ML-r²SCAN predicts that orthorhombic Co₂In₃Y₃ (space group Cmcm) has a lowest plasmon frequency of 12.9 eV.
ML-r²SCAN predicts that triclinic Ir₂Mg₃La₄Ca₈ (space group P1̄) has a lowest plasmon frequency of 10.1 eV.